Estimated by a model fitted to DFT

ML-estimated HSE run on 4H-silicon carbide, N dopant on a C site paired with Li at an interstitial site (remark: shallow levels aren't counted) finished: transition level below conduction band (+2/0) = 0.86 eV